Within ML-r2SCAN+U, GaZrSbO$_6$ [P4$_2$nm] is found to have a bulk modulus of 212 GPa.

Ca$_2$Ni$_4$SbAs$_3$ [P$\bar{4}$m2] was studied in ML-DFT (r2SCAN), where its bulk modulus equals 104 GPa.

Within ML-DFT (r2SCAN), Si2BAsO8 [P-4] is found to have a bulk modulus of 37.3 GPa.

Within ML-DFT (r2SCAN), BaCrZr$_3$Pt$_2$SnS [P4/nmm] is found to have a bulk modulus of 87 GPa.

NiPd$_{11}$Tl$_4$H$_3$ [Pmmm] was studied in ML-DFT (r2SCAN), where its bulk modulus equals 148 GPa.

Within ML-r2SCAN+rVV10, scandium oxide chloride (ScOCl) [Pmmn] is found to have a bulk modulus of 41.5 GPa.

Within ML-DFT (r2SCAN), CaCuAl [Imma] is found to have a bulk modulus of 67 GPa.

Within ML-r2SCAN+rVV10, V$_3$AsO$_{10}$ [P1] is found to have a bulk modulus of 60 GPa.

Gd$_3$YTa$_{12}$O$_{36}$ [Cm] was studied in ML-DFT (r2SCAN), where its bulk modulus equals 173 GPa.

Within ML-DFT (r2SCAN), Ni2GaSi [Pm-3m] is found to have a bulk modulus of 189 GPa.

Within ML-DFT (r2SCAN), LaMg$_4$Ni$_2$ [Amm2] is found to have a bulk modulus of 55 GPa.

ReGa$_{26}$As$_{27}$ [F$\bar{4}$3m] was studied in ML-r2SCAN+rVV10, where its bulk modulus equals 75 GPa.